Estimated by a model fitted to DFT

ML-HSE06 run on θ-Al2O3, nearest-neighbor pair of a missing Al atom and Br on the O site (remark: shallow levels aren't counted) finished: ε(+1/0) referenced to the valence band edge = 1.11 eV
ML-estimated HSE06 run on HfO2 (space group Pca21), Se-on-O substitution adjacent to H at an interstitial site (remark: shallow levels aren't counted) finished: E(+5/+3) − E_VBM = 0.89 eV
ML-predicted HSE06 run on 3C-SiC (space group F-43m), O_i defect adjacent to Co at a site normally held by Si (remark: shallow levels aren't counted) finished: E(+1/0) − E_VBM = 0.86 eV